Estimated by a model fitted to DFT

surrogate HSE06 gives the Ga_C substitutional defect immediately neighbouring the O-on-C substitution in 3C-SiC a binding energy (positive if they attract) (Fermi level at mid-gap) of 1.4 eV.